Properties predicted by machine learning:

According to ML-r²SCAN+D3, GaGeTe glass (atomic ratio Ga:Ge:Te = 13:18:69) (remark: a learned potential made the glass) has a formation energy of -0.04 eV/atom.
At the ML-r2SCAN meta-GGA level, Mg13.2Al10.7Sc9.9Si7.4O58.8 glass (remark: a learned potential made the glass) shows a formation energy of -3.16 eV/atom.
At the ML-r2SCAN meta-GGA level, Si16.1Al14.6Y6.8O58.7N3.7 glass (remark: a learned potential made the glass) shows a formation energy of -3.02 eV/atom.
At the ML-r²SCAN+D3 level, SiAsSeS glass (atomic ratio Si:As:Se:S = 11:19:49:21) (remark: a learned potential made the glass) shows a formation energy of -0.17 eV/atom.